Surrogate-model predictions

compound, symmetry, system, method, remark, result
cubic Y2O3, Ia-3, N–P complex (N_O–P_Y), surrogate hybrid DFT (HSE06), shallow levels aren't counted, ε(5+/6+) − Ev 0.48 eV
alpha-quartz SiO2, -, Ge–K complex (Ge_Si–K_Si), ML-hybrid DFT (HSE06), shallow levels aren't counted, ε(+/2+) − Ev 0.04 eV
rutile SnO2, -, Mg–N complex (Mg_Sn–N_i), ML-estimated hybrid DFT (HSE06), shallow levels aren't counted, ε(2+/3+) − Ev 0.02 eV
wurtzite AlN, P63mc, vacancy of N next to interstitial Cl, surrogate hybrid DFT (HSE06), shallow levels aren't counted, ε(+/2+) − Ev 2.2 eV
ordered Hf0.5Zr0.5O2, Pc, "Cd–Si complex (Cd_Hf–Si_Hf), long-range-ordered alloy", surrogate hybrid DFT (HSE06), shallow levels aren't counted, ε(+/2+) − Ev 0.33 eV
α-Al2O3, R-3c, Cl–Cu complex (Cl_O–Cu_i), estimated hybrid DFT (HSE06), shallow levels aren't counted, ε(2+/3+) − Ev 2.29 eV
monoclinic ZrO2, -, Ba–In complex (Ba_Zr–In_Zr), surrogate hybrid DFT (HSE06), shallow levels aren't counted, ε(-/0) − Ev 0.83 eV
monoclinic HfO2, P21/c, Sc–Ni complex (Sc_Hf–Ni_i), surrogate hybrid DFT (HSE06), shallow levels aren't counted, ε(3-/2-) − Ev 5.68 eV
diamond cubic Si, Fd-3m, Bi on Si's site next to Mo on Si's site, ML-hybrid DFT (HSE06), shallow levels aren't counted, ε(0/+) − Ev 0.95 eV
diamond (C), -, Ag–O complex (Ag_C–O_C), surrogate hybrid DFT (HSE06), shallow levels aren't counted, ε(-/0) − Ev 1.97 eV
molybdenite (MoS2), P63/mmc, Lu–Cr complex (Lu_Mo–Cr_i), ML-estimated hybrid DFT (HSE06), shallow levels aren't counted, ε(0/+) − Ev 1.19 eV
beta-Si3N4, P63/m, Al on Si's site next to Sn on Si's site, ML-estimated hybrid DFT (HSE06), shallow levels aren't counted, ε(-/0) − Ev 0.68 eV
zinc-blende InP, F-43m, As on In's site next to Se on P's site, ML-predicted hybrid DFT (HSE06), shallow levels aren't counted, ε(+/2+) − Ev 0.02 eV
argutite (GeO2), -, vacancy–Be complex (Vac_O–Be_i), ML-predicted hybrid DFT (HSE06), shallow levels aren't counted, ε(0/2+) − Ev 3.6 eV
zinc-blende SiGe, F-43m, "As on Si's site next to interstitial vanadium (V, which isn't a vacancy), an ordered alloy", ML-estimated hybrid DFT (HSE06), shallow levels aren't counted, ε(+/2+) − Ev 0.51 eV
hexagonal BN, -, Co interstitial defect adjacent to a vanadium interstitial defect, estimated hybrid DFT (HSE06), shallow levels aren't counted, ε(+/2+) − Ev 2.48 eV
zinc-blende GaSb, F-43m, Cu on Ga's site next to a vacancy of Ga, ML-estimated hybrid DFT (HSE06), shallow levels aren't counted, ε(-/0) − Ev 0.09 eV
4H-SiC, P63mc, F on C's site next to Zn on C's site, surrogate hybrid DFT (HSE06), shallow levels aren't counted, ε(0/+) − Ev 1.8 eV
beta-Ga2O3, C2/m, Mg on Ga's site next to Y on Ga's site, ML-estimated hybrid DFT (HSE06), shallow levels aren't counted, ε(0/+) − Ev 0.53 eV
diamond-cubic Ge, Fd-3m, Sb on Ge's site next to interstitial C, surrogate hybrid DFT (HSE06), shallow levels aren't counted, ε(-/0) − Ev 0.67 eV
zincblende GaAs, F-43m, S–Ta complex (S_As–Ta_Ga), ML-predicted hybrid DFT (HSE06), shallow levels aren't counted, ε(0/+) − Ev 1.35 eV
cubic Sc2O3, Ia-3, vacancy of O next to interstitial Cu, ML-estimated hybrid DFT (HSE06), shallow levels aren't counted, ε(2-/-) − Ev 5.62 eV
alpha-GaN, -, Y–Cr complex (Y_Ga–Cr_i), ML-hybrid DFT (HSE06), shallow levels aren't counted, ε(+/2+) − Ev 1.7 eV
Si2N2O, Cmc21, La on Si's site next to N on O's site, ML-predicted hybrid DFT (HSE06), shallow levels aren't counted, ε(2-/-) − Ev 3.56 eV